{"compound": "C₆H₈CdN₁₀S₂", "space_group": "No. 14", "method": "ML-r2SCAN+rVV10", "electron effective mass [electron masses]": 6.0}